Properties predicted by machine learning.

When HfNi5Pd6 [Cmmm] is calculated with ML-r²SCAN, the spin polarisation at Fermi level is -70 %.

When W3Ru3C [Fd-3m] is calculated with ML-r²SCAN, the spin polarisation at Fermi level is 5 %.